# Values estimated by a neural network

crystal & functional & remark & estimated gap without tail states [eV] \\
\hline
a-Te-S-Sb-As (38 at.% S, 9 at.% Sb and 3 at.% As, balance Te) & ML-r2SCAN+D3 & a learned potential made the glass & 1.05 \\